Calculated results with some random noise added

approximate HSE06 hybrid DFT run on β-Si3N4 (P63/m), Al on Si's site finished: (0/-1) level's depth below the conduction band minimum = 5.1 eV